orthorhombic Pr3ReO7 in Cmcm, #63, (001) facet, from the bulk band edges
functional: ML-r2SCAN
remark: 4f levels left out
ionization energy: 3.55 eV

orthorhombic Ni2FeO2(ScO3) in Pbam, #55, (001) facet, from the bulk band edges
functional: ML-r²SCAN+U
ionization energy: 5.59 eV